# Learned estimates of DFT results (not simulated directly)

trigonal Ni1 O2 [#164], nitrogen on the oxygen site ($\mathrm{N_{O}}$); ML-DFT-HSE06 (remark: further charges may be stable); (+/0) defect level above the top of the valence band 0.60 eV
monoclinic Ba1 Sr3 Zn1 [#12], (20$\bar{1}$)-oriented surface; ML-DFT-r2SCAN; vacuum work function 2.59 eV
In$_{2}$AsP(110) contacted by ScNiGa$_{2}$; ML-DFT-r2SCAN; interface energy per unit area 0.37 J/m²
Cd(0001)/monoclinic tungsten trioxide-type WO$_{3}$(001); ML-r²SCAN+rVV10 (remark: this method failed a lab check); W$_{sep}$ 0.62 J/m²
triclinic Cl2 Cs1 Cu2 I4 Lu1 [#2]; ML-r²SCAN+rVV10; G 7.5 GPa
tetragonal Hf1 Sn1 Ta1 [#139]; ML-DFT-r2SCAN; unscreened plasma frequency 3.76 eV
monoclinic Bi5 K1 S11 Sn1 Sr1 [#8]; ML-DFT-HSE06; estimated band gap 1.63 eV
rhombohedral F6 Li2 Mg1 Mn1 [#146]; ML-r²SCAN+U, with HSE06's ε∞; static dielectric constant ε$_{0}$ 7.3
tetragonal Al1 Co4 V2 Zn1 [#123], (001)-oriented surface; ML-DFT-r2SCAN; γ$_{surf}$ 2.76 J/m²
tetragonal Au2 Na1 Sc1 [#123]; ML-DFT-r2SCAN; unscreened plasma frequency 5.72 eV
Ga2MgSe4 [Fd-3m], Zr on Ga's site; ML-r²SCAN+rVV10 with HSE06 band edges (remark: further charges may be stable); (+/0) defect level above the top of the valence band 1.42 eV
hexagonal Be(0001) on a cubic Cu$_{3}$VS$_{4}$(110) substrate; ML-r²SCAN+rVV10 (remark: this method failed a lab check); W$_{sep}$ 1.02 J/m²
ZnO(10$\bar{1}$0) contacted by Ni$_{2}$In$_{3}$; ML-r²SCAN with HSE06 band edges (remark: this method failed a lab check); Schottky barrier Φ$_{n}$ 0.07 eV
Sn(100) on Ca-ended CaZrO3(010) (orthorhombic perovskite structure); ML-r²SCAN+rVV10 with HSE06 band edges; Schottky barrier Φ$_{n}$ 1.70 eV
Ba2SrAl6Ta6O27 [Immm], (010) surface; ML-DFT-r2SCAN; γ$_{surf}$ 1.29 J/m²
tetragonal Ag5 Al2 Zn10 [#86]; ML-DFT-r2SCAN; estimated band gap 0.00 eV
hexagonal Al1 In2 O4 [#194], (10$\bar{1}$0)-oriented surface; ML-DFT-r2SCAN; γ$_{surf}$ 0.81 J/m²
Ag2HgSiSe2S2 [P-4]; ML-GW (G0W0@r²SCAN); estimated band gap 1.43 eV
cubic Al1 Pt2 [#225], (110)-oriented surface; ML-DFT-r2SCAN; vacuum work function 4.96 eV
amorphous Hf32Mg46P22; ML-DFT-r2SCAN (remark: a learned potential made the glass; the modulus is about 15% above a fully relaxed glass's); E 82 GPa
GaAs(001) contacted by ZrOs$_{2}$; ML-r²SCAN with HSE06 band edges (remark: this method failed a lab check); Schottky barrier Φ$_{n}$ 0.50 eV
monoclinic Bi1 Ca1 O3 [#15]; ML-DFT-PBEsol; G 48.9 GPa
cubic Fr1 H1 [#225], (110)-oriented surface, from the bulk band edges; ML-DFT-r2SCAN; VBM depth below vacuum 3.27 eV
Cd(0001)/ZrO2-ended cubic perovskite-type BaZrO$_{3}$(001); ML-r²SCAN+rVV10 with HSE06 band edges; Schottky barrier Φ$_{n}$ 1.56 eV
amorphous Sb16Te84; ML-r²SCAN+D3 (remark: a learned potential made the glass); ΔE$_{f}$ 0.07 eV per atom
NaInPaCl6 [I-4]; ML-r²SCAN+rVV10; m$_{e}$* 23.2 m_e
Mo3Sn on amorphous HfSiO4; ML-DFT-r2SCAN (remark: a learned potential made the glass; this method failed a lab check); gate electrode EWF 4.37 eV
Al$_{0.5}$Ga$_{0.5}$Sb/CdSe heterojunction, (001) orientation, at the in-plane lattice constant of AlAs; ML-HSE06 with spin–orbit coupling (remark: this method failed a lab check); conduction band step from Al$_{0.5}$Ga$_{0.5}$Sb to CdSe -0.75 eV
a-B$_{0.61}$N$_{0.39}$ (3.112 g/cm3); ML-r²SCAN+rVV10 (remark: a learned potential made the glass); energy of formation -0.57 eV per atom
monoclinic Gd2 O7 Si2 [#14], neutral vacant oxygen site ($\mathrm{Va_{O}}$), under oxygen-rich conditions; ML-DFT-r2SCAN; ΔE$_{f}$ 5.70 eV
cubic Lu$_{2}$Ti$_{2}$O$_{7}$(110)/PbFCl-type LaSF(101) heterostructure, lattice match 3; ML-r²SCAN+rVV10 with HSE06 band edges; valence band step from LaSF to Lu$_{2}$Ti$_{2}$O$_{7}$ -1.57 eV
β-In$_{0.25}$Ga$_{1.75}$O$_{3}$/β-Al$_{0.25}$In$_{0.25}$Ga$_{1.5}$O$_{3}$ heterojunction, ($\bar{2}$01) orientation, at the in-plane lattice constant of β-Al$_{1.25}$In$_{0.5}$Ga$_{0.25}$O$_{3}$; an ML model of a dielectric-dependent hybrid with spin–orbit coupling (remark: this method failed a lab check); valence band step from β-Al$_{0.25}$In$_{0.25}$Ga$_{1.5}$O$_{3}$ to β-In$_{0.25}$Ga$_{1.75}$O$_{3}$ 0.00 eV